Throughout this document, values are a machine-learned model's estimates of what the named functional would produce, not calculations or measurements. Some random noise has been added.

We consider a La–vacancy defect pair (LaCd–VTe) in zinc blende cadmium telluride, for which the surrogate HSE06 hybrid DFT E_bind (neutral defects, positive = bound) is 0.54 eV.
The short answer is that the surrogate HSE06 hybrid DFT binding energy (positive if they attract) (between neutral defects) for bismuth replacing gallium complexed with zirconium replacing gallium in GaAs (gallium monoarsenide) is about 0.9 eV.
In surrogate HSE06 hybrid DFT, the binding energy (positive if they attract) (between neutral defects) associated with C at the O position paired with H at the O position in B4 ZnO is 0.8 eV.
The binding energy of the complex for neutral defects (positive means attraction) for a lithium–chlorine defect pair (Li_Ca–Cl_i) in fluorite calcium fluoride, according to surrogate HSE06 hybrid DFT, is about 2.38 eV.
For the binding energy E_b (isolated defects minus complex) for neutral pair from neutral constituents of the Sc_i-O_i associate in As1 Ga1, surrogate HSE06 hybrid DFT yields about 1.6 eV.
The surrogate HSE06 hybrid DFT value of the pair binding energy (isolated defects minus complex) for neutral pair from neutral constituents for the (Ta_i–O_i) defect complex in gallium(III) nitride is 4.5 eV.
Surrogate HSE06 hybrid DFT predicts the binding energy (positive means attraction) for neutral pair from neutral constituents for an O atom occupying a N lattice site paired with an interstitial Cl atom in wurtzite GaN to be about 3.30 eV.
The pair binding energy (neutral pair from neutral constituents, > 0 is attractive) for an O monovacancy complexed with N substituting for O (V_O–N_O) in m-HfO2, according to surrogate HSE06 hybrid DFT, is 3.2 eV.
The surrogate HSE06 hybrid DFT functional places the pairing energy (energy cost of separating the pair) for neutral pair from neutral constituents for a complex of a magnesium substitutional on gallium and a bismuth substitutional on gallium (MgGa–BiGa) in GaAs at 1.77 eV.
The surrogate HSE06 hybrid DFT number for the E_bind (neutral defects, energy cost of separating the pair) of interstitial N next to interstitial Sc in anatase TiO2 (I41/amd) is 3.5 eV.
For a complex of a single C adatom and a single Ga atom replacing W at nearest-neighbour separation in 1L-WSe2, we find the surrogate HSE06 hybrid DFT pair binding energy (neutral charge states, negative if unbound) to be 2.0 eV.
Next is an oxygen–phosphorus defect pair (O_i–P_B) in BN (boron nitride) (F-43m, cubic), where surrogate HSE06 hybrid DFT puts the binding energy (energy released on pairing) for neutral defects at 3.3 eV.
Evaluating the pairing energy (isolated neutral defects minus neutral pair, positive if bound) for a single C adatom paired with one Mn atom adsorbed on the sheet at nearest-neighbour distance in 1L-WSe2 with surrogate HSE06 hybrid DFT gives 3.5 eV.
Using surrogate HSE06 hybrid DFT, we find that the association energy (neutral pair from neutral constituents, energy released on pairing) for the (O(Te)–Ru(i)) defect complex in zinc-blende cadmium telluride (F-43m) is 0.2 eV.
Checked the surrogate HSE06 hybrid DFT binding energy of the complex for neutral pair from neutral constituents (positive means attraction) for a defect pair of a B interstitial and a Ru dopant on a B site in boron nitride (F$\bar{4}$3m) and got 0.6 eV.
The binding energy (neutral pair relative to its separate neutral parts, positive if bound) that surrogate HSE06 hybrid DFT assigns to a complex of the Mo vacancy and one Si atom in place of a host Mo atom at nearest-neighbour separation in 1L-MoSe2 is 1.22 eV.
Using surrogate HSE06 hybrid DFT, we find that the pair binding energy for a defect pair in 1L-WS2 with Cl substituting for S next to a single Sc adatom (remark: all defects neutral) is 2.8 eV.
